# A fitted model's guesses for real and hypothetical materials (not first-principles results)

We ran ML-r²SCAN and r²SCAN+rVV10 on ErSI in No. 12 and found that its εs is 9.2.

We ran ML-HSE06 with spin-orbit coupling where it matters, over all directions on MgCoS2 in No. 115 and found that its electron effective mass m* is 2.25 m0.